At the ML-r²SCAN+rVV10 level, SrTc2O8 (No. 164) shows a mh* of 5 m0.